Approximate values from a learned model for known or invented materials (not first-principles results):

## C14H20O6 [P-1, #2]
ML-r2SCAN+rVV10 results
electron effective mass m*: 5.9 m_e

## Cu2PuO2(TaO4)2 [C2/m]
ML-r2SCAN+U results
estimated band gap E_g: 1.16 eV

## cubic Y3Al5O12(110) on top of tetragonal SnF4(001)
ML-r2SCAN+rVV10 results
remark: this method failed a lab check
ideal work of separation (W_sep): 1.12 J m-2

## MgTi2VS6 [R3]
ML-r2SCAN+U results
remark: without LO-TO splitting
highest-frequency Γ mode without LO–TO splitting: 373 cm⁻¹